Within ML-HSE06 + spin-orbit coupling, a Ga₀.₉₃₇₅Al₀.₀₆₂₅Sb/In₀.₁₂₅Al₀.₁₈₇₅Ga₀.₆₈₇₅Sb heterostructure, coherently strained to (110)-oriented InAs (remark: this method failed a lab check) is found to have a conduction-band edge of In₀.₁₂₅Al₀.₁₈₇₅Ga₀.₆₈₇₅Sb above that of Al₀.₀₆₂₅Ga₀.₉₃₇₅Sb of 0.09 eV. the TiRe (110)/Ti₃AlC (100) interface was studied in ML-r²SCAN+rVV10 (remark: this method failed a lab check), where its work of separation W_sep equals 4.68 J m⁻².